Machine-learning estimates, not calculations

- P-6m2 MoP(10-10) on R-3m RbHoO2(10-11): ML-predicted r2SCAN+rVV10 (remark: this method failed a lab check: work of separation) work of separation W_sep 0.54 J/m2
- NiAs(10-10) deposited on BaS3(001): ML-predicted r2SCAN+rVV10 (remark: this method failed a lab check: work of separation) work of separation W_sep 0.68 J/m2
- rhombohedral LaAlO3(10-14) deposited on Ba4As2O(001): ML-predicted r2SCAN+rVV10 work of separation W_sep 0.93 J/m2
- Ru(0001)/ReB2(11−20) interface: ML-predicted r2SCAN+rVV10 (remark: this method has passed no lab check, and failed one on pairs that react) work of separation W_sep 5.46 J/m2
- NbIr(101) deposited on Ta2Ni(211): ML-predicted r2SCAN+rVV10 work of separation W_sep 5.16 J/m2
- Mo(110) on LaGaO3(120) (orthorhombic perovskite structure): ML-predicted r2SCAN+rVV10 (remark: this method failed a lab check: a work of adhesion's change between two substrates) work of separation W_sep 1.92 J/m2
- Ca(111) on MoN(0001) (δ-MoN structure): ML-predicted r2SCAN+rVV10 (remark: this method has passed no lab check, and failed one on pairs that react) work of separation W_sep 3.47 J/m2
- tetragonal MoO2(100) deposited on orthorhombic CsPbBr3(010): ML-predicted r2SCAN+rVV10 (remark: this method failed a lab check: work of separation) work of separation W_sep 0.4 J/m2
- Fe(100) deposited on Gd3BiO3(100): ML-predicted r2SCAN+rVV10 (remark: this method failed a lab check: work of separation) work of separation W_sep 2.35 J/m2
- TiAlN2(110) [rock salt (100)] deposited on YSi(001): ML-predicted r2SCAN+rVV10 work of separation W_sep 1.22 J/m2
- Ba(110) on YAlO3(100) (orthorhombic perovskite structure): ML-predicted r2SCAN+rVV10 (remark: this method failed a lab check: a work of adhesion's change between two substrates) work of separation W_sep 0.94 J/m2
- Sr(111)/B-terminated MgB2(0001) interface: ML-predicted r2SCAN+rVV10 (remark: this method has passed no lab check, and failed one on pairs that react) work of separation W_sep 3.09 J/m2
- Pt3Ge(211) deposited on ScSb(100): ML-predicted r2SCAN+rVV10 work of separation W_sep 2.24 J/m2
- TiRu(100) deposited on KPrS2(10-14): ML-predicted r2SCAN+rVV10 (remark: this method failed a lab check: work of separation) work of separation W_sep 1.76 J/m2
- Zr2Si(211) deposited on MgAu(110): ML-predicted r2SCAN+rVV10 work of separation W_sep 2.45 J/m2
- AgCoO2(0001) deposited on AuBr(001): ML-predicted r2SCAN+rVV10 work of separation W_sep 0.78 J/m2